## LaMn2AlC [Cmcm, No. 63]
ML-DFT-r2SCAN results
ħω_p,min: 1.0 eV